Rough figures, taken from calculations and perturbed at random.

Next is the β-Al0.5In0.25Ga1.25O3/β-(Al0.375Ga0.625)2O3 heterojunction (substrate: β-Ga2O3(−201)) (remark: this method failed a lab check: barrier for holes), where approximate dielectric-dependent hybrid + SOC puts the valence-band edge of β-Al0.5In0.25Ga1.25O3 above that of β-Al0.75Ga1.25O3 at 0.26 eV.
When F-43m NbFeSb(110) on P4/nmm LaOF(100) is treated with approximate r2SCAN+rVV10, the W_sep is 1.67 J/m^2.
What does approximate r²SCAN give for the E(Si site, 2nd atomic layer of Si) − E(main interface site) of Ga in place of Ge or Si at the interface of Ge on Si(110) (1.59×10¹⁴ per cm²)? about 0.26 eV.
Evaluating the segregation energy per defect for a (11-23) grain boundary in Ru with S at interstitial site 2 and a vacancy at the expanded site with approximate r²SCAN gives about -2.52 eV.
Our approximate r²SCAN estimate of the activation barrier for 3D migration (upper bound) for interstitial H diffusion in bulk 2H-MoS2 (charge state -1) is about 0.94 eV.
In this work, the activation barrier for 3D migration (upper bound) for diffusion of the Si_Ti-V_Ti complex in anatase TiO2 (charge state -4) at the approximate r²SCAN level is about 2.94 eV.
